Machine-learning estimates:

[ML-DFT (r2SCAN)] tetragonal Cu6NbVS8 [P-4m2, No. 115]: highest phonon frequency ω_max = 462 cm⁻¹
[ML-DFT (r2SCAN)] Er3ZnAl3Ge2 [P-62m]: highest phonon frequency ω_max = 303 cm⁻¹
[ML-DFT (r2SCAN)] orthorhombic HfGeF8 [Cccm, No. 66]: highest phonon frequency ω_max = 757 cm⁻¹
[ML-r²SCAN+U] SrPt4O8 [R-3m]: highest phonon frequency ω_max = 616 cm⁻¹
[ML-r²SCAN+rVV10] tetragonal GdSc3SiI3O4 [P4/nmm, No. 129]: highest phonon frequency ω_max = 725 cm⁻¹
[ML-DFT (r2SCAN)] tetragonal SrAl2O4 [I41/a, No. 88]: highest phonon frequency ω_max = 934 cm⁻¹
[ML-r²SCAN+rVV10] tetragonal Mg16TeSe8S7 [I-42m, No. 121]: highest phonon frequency ω_max = 403 cm⁻¹
[ML-DFT (r2SCAN)] monoclinic BiTeO4F [C2/m, No. 12]: highest phonon frequency ω_max = 880 cm⁻¹
[ML-r²SCAN+U] monoclinic SrMnPt2O6 [C2/c, No. 15]: highest phonon frequency ω_max = 708 cm⁻¹
[ML-DFT (r2SCAN)] monoclinic Sr8PtP2 [C2/m, No. 12]: highest phonon frequency ω_max = 222 cm⁻¹
[ML-DFT (r2SCAN)] monoclinic PbSr2O3 [Cc, No. 9]: highest phonon frequency ω_max = 535 cm⁻¹
[ML-r²SCAN+U] monoclinic TiCrO4 [C2/m, No. 12]: highest phonon frequency ω_max = 915 cm⁻¹
[ML-r²SCAN+U] AgBiO2 [P63/mmc]: highest phonon frequency ω_max = 605 cm⁻¹
[ML-DFT (r2SCAN)] CeAg2S3 [Cmmm]: highest phonon frequency ω_max = 309 cm⁻¹
[ML-DFT (r2SCAN)] PdAuAl [P63/mmc]: highest phonon frequency ω_max = 322 cm⁻¹
[ML-r²SCAN+U] triclinic CuPtF6 [P-1, No. 2]: highest phonon frequency ω_max = 652 cm⁻¹
[ML-r²SCAN+rVV10] orthorhombic Ba2MgZrS5 [Cmc21, No. 36]: highest phonon frequency ω_max = 426 cm⁻¹
[ML-DFT (r2SCAN)] triclinic Ti2PdRhAu2 [P1, No. 1]: highest phonon frequency ω_max = 264 cm⁻¹
[ML-r²SCAN+rVV10] cubic Cd8Se7S [F-43m, No. 216]: highest phonon frequency ω_max = 263 cm⁻¹
[ML-DFT (r2SCAN)] orthorhombic LiLuGeO4 [Pnma, No. 62]: highest phonon frequency ω_max = 876 cm⁻¹
[ML-r²SCAN+rVV10] orthorhombic TlSbS2 [Cmm2, No. 35]: highest phonon frequency ω_max = 333 cm⁻¹
[ML-r²SCAN+U] trigonal TbFe3(BO3)4 [P3121, No. 152]: highest phonon frequency ω_max = 1416 cm⁻¹
[ML-DFT (r2SCAN)] BaC2O2I2 [R-3c]: highest phonon frequency ω_max = 1796 cm⁻¹
[ML-DFT (r2SCAN)] orthorhombic PbHfO4 [Pbcm, No. 57]: highest phonon frequency ω_max = 731 cm⁻¹